compound, space group, case, theory, remark, result
"GaAs–MgS0.3125Se0.5625Te0.125 heterointerface, coherently strained to (001)-oriented InP", -, -, ML-HSE06 + spin-orbit coupling, this method failed a lab check, hole barrier from the first layer into the second 1.55 eV
CuBe3C2, P3m1, -, ML-DFT (r2SCAN), -, shear modulus 116 GPa
(001)-oriented Ir1 Rh1 Sb2 Ti2 surface, "Pm, monoclinic", -, ML-r²SCAN+rVV10, -, ionization potential 4.25 eV
ScTaCo2, P4/mmm, -, ML-r²SCAN+rVV10, -, bulk modulus 151 GPa
Ca1 N6 Y3 Zr2, "C2/m, monoclinic", "neutral vacancy on the N sublattice (VN), N-rich", ML-DFT (r2SCAN), -, formation energy 4.21 eV
Al(111)/BaF2(110) stack, -, -, ML-r²SCAN+rVV10 with HSE06 band edges, this method failed a lab check, electron barrier 2.27 eV
"BeSiN2(010)/Cu(100) interface, lattice match 2", -, -, ML-r²SCAN+rVV10, this method failed a lab check, work of separation 2.04 J/m²
(100)-oriented Na1 S6 U1 V1 surface, "P2_1/c, monoclinic", from the bulk band edges, ML-hybrid DFT (HSE06), -, ionization potential 5.93 eV
"non-crystalline nickel-arsenic-selenium (28 at.% Ni, 24 at.% As and 48 at.% Se)", -, -, ML-r²SCAN with HSE06's shift, a learned potential made the glass; this method failed a lab check, predicted Tauc gap 1.59 eV
(110)-oriented Al2 Ca1 Ni2 surface, "I4/mmm, tetragonal", -, ML-DFT (r2SCAN), -, work function 3.77 eV
Ba5W2N7, P-1, -, ML-hybrid DFT (HSE06), -, electronic permittivity 5.29
Bi2 N1 P1, "P-62m, hexagonal", -, ML-hybrid DFT (HSE06), -, predicted band gap 0.00 eV
Co7 Cr1, "Fm-3m, cubic", -, ML-DFT (r2SCAN), -, mean linear thermal expansion at 300 K 11.9 ppm/K
NbRe gate on ZrO2, -, -, ML-DFT (r2SCAN), a learned potential made the glass, unrelaxed work of separation 3.31 J/m²
Ga2AsP(001) [zincblende (100)]/SiSe2(110), -, -, ML-r²SCAN+rVV10 with HSE06 band edges, -, valence offset (film less substrate) 2.09 eV
Hf6Al3Ge7Te2, R-3m, -, ML-hybrid DFT (HSE06), -, predicted band gap 0.00 eV
Co1 Mg15 O16, "P4/mmm, tetragonal", 300 K, ML-r²SCAN+U, -, isotopically pure lattice thermal conductivity 34 W/(m K)
ordered Ba0.5Ca0.5Na2PuSnO7, "P2_1/m, monoclinic", -, ML-hybrid DFT (HSE06), -, predicted band gap 2.55 eV
Nb2CH, "R-3m, rhombohedral", -, ML-DFT-PBEsol, -, shear modulus 120 GPa
ordered Cs0.6K0.9Li0.5CeO3, "C2/m, monoclinic", -, ML-hybrid DFT (HSE06), -, predicted band gap 3.84 eV
Mn1 Ni2 S3, "Pmmn, orthorhombic", -, ML-DFT (r2SCAN), -, predicted band gap 0.00 eV
P-3m1 La2O3(0001) on R-3m Bi2Te2Se(0001), -, -, ML-r²SCAN+rVV10, this method failed a lab check, work of separation 0.32 J/m²
PtF4(100)/Y3Ge4(001) interface, -, -, ML-r²SCAN+rVV10, this method failed a lab check, work of separation 4.84 J/m²
Ca2 Ge1 I2 Sr1, "C2/m, monoclinic", -, ML-r²SCAN+rVV10, -, electron effective mass 0.42 m_e
non-crystalline Hf20.7Sc12.2Si4.1O53.6N9.5, -, -, ML-r²SCAN+rVV10, a learned potential made the glass, formation energy -3.35 eV/atom
(201)-oriented Be6 Ge1 O8 surface, "Cmmm, orthorhombic", -, ML-DFT (r2SCAN), -, surface energy 1.24 J/m2
Y2SrTe4, R-3m, (0001) surface, ML-r²SCAN+rVV10, -, ionization potential 6.27 eV
(010)-oriented InAsO4·H2O surface, "P-1, triclinic", from the bulk band edges, ML-DFT (r2SCAN), -, ionization potential 7.68 eV
Co9 Nb2 Y1, "R-3m, rhombohedral", -, ML-DFT (r2SCAN), -, resistivity at 300 K 82 μΩ cm
Ca2Ta2O7 (calcium pyrotantalate), "C2/m, monoclinic", W atom occupying a Ta lattice site (WTa), ML-r²SCAN with HSE06 band edges, further charges may be stable, transition level above valence band (+1/0) 4.14 eV
O12 Pd2 Pt1 V4, "P4mm, tetragonal", -, ML-DFT (r2SCAN), -, bulk modulus 160 GPa
(010)-oriented Ba3 Bi1 Pb1 Rb1 surface, "Pmc2_1, orthorhombic", -, ML-r²SCAN+rVV10, -, ionization potential 1.92 eV